Output of a DFT surrogate for possibly hypothetical materials (not calculations):

With ML-RPBE, we obtain for YVGeAsO8 (001) in I-42m an adsorption energy of H by RPBE of -0.39 eV.
Calculations on bromine replacing selenium (Br_{Se}) in IrSbSe in P213 with ML-DD-RSH-CAM (remark: further charges may be stable) yield a transition level above valence band (+1/0) of 1.70 eV.
Calculations on CaMnOSe in Pca21 with ML-hybrid DFT (HSE06) yield an electronic permittivity of 4.57.
Calculations on Y6SnGe2O3 in P4/mmm with ML-hybrid DFT (HSE06) yield an estimated band gap of 0.00 eV.
With ML-r²SCAN with HSE06 band edges, we obtain for oxygen replacing arsenic (O_{As}) in Ca2AuAs in Fm-3m (remark: further charges may be stable) a transition level above valence band (0/-1) of 0.16 eV.
With ML-DFT (r2SCAN), we obtain for MgVAg2W2 in Pbam (remark: without LO-TO splitting) a highest zone-center phonon of 318 cm-1.
Calculations on amorphous SiO2/HfO2 with an oxide layer of 75% Tc and 25% Nd with ML-DFT (r2SCAN) (remark: a learned potential made the glass; this method failed a lab check; the HfO2 is largely crystalline) yield a threshold shift of -0.317 V.
With ML-DFT (r2SCAN), we obtain for Sc4CoZn in C2/c a plasma frequency of 1.83 eV.
With an ML model of a learned potential, we obtain for glassy Si17.8Sc16.4Y3O59N3.8 a density of 3.21 g/cm³.
Calculations on amorphous Ga92Ca8 oxynitride with 63% N with ML-r²SCAN+rVV10 (remark: a learned potential made the glass) yield a density of 5.12 g/cm³.
With ML-r²SCAN+rVV10 with HSE06 band edges, we obtain for an AlN(0001)B/6H SiC(0001)A heterostructure, lattice match 3 a valence offset (film less substrate) of -2.28 eV.
With an ML model of a dielectric-dependent hybrid+SOC, we obtain for BiLuO3/SrHf0.75Ti0.25O3 on KNbO3(001) (remark: this method failed a lab check) an electron barrier from the first layer into the second of -0.02 eV.